Learned estimates of DFT results (not first-principles results).

At the ML-DFT (r2SCAN) level, the (10-10) surface of Bi2MnS4 (space group P63/mcm) shows a specific surface energy of 0.34 J/m^2.
At the ML-r2SCAN+U level, the (1-10) surface plane of SrPbF4 (space group P-1, #2) (from the bulk band edges) shows an ionization energy of 6.80 eV.
At the ML-DFT (r2SCAN) level, Nd2Ge2O7 (space group P41212, #92) shows a total (electronic + ionic) dielectric constant of 11.3.
At the ML-DFT (r2SCAN) level, OsZr on amorphous HfO2 with 7 O/nm² between them (remark: a learned potential made the glass; this method failed a lab check) shows an effective metal work function of 3.78 eV.
According to an ML model of a dielectric-dependent hybrid + spin-orbit coupling, SrSnO3/K0.5Na0.5TaO3 on KTa0.25Nb0.75O3(001) (remark: this method failed a lab check) has a conduction band step from SrSnO3 to K0.5Na0.5TaO3 of -0.17 eV.
According to ML-DFT (r2SCAN), the (102) surface of NaYb(CO3)2 (space group Pmc21) (from the bulk band edges) has an ionization energy of 6.37 eV.
According to ML-DFT (r2SCAN), LaSc(BO3)2 (space group P-1) has an effective mass of holes of 2.57 m_0.
At the ML-r2SCAN+rVV10 with HSE06 band edges level, the RhTe2–monolayer ZrS2 interface (remark: this method failed a lab check) shows an E_c − E_F at the interface of 0.31 eV.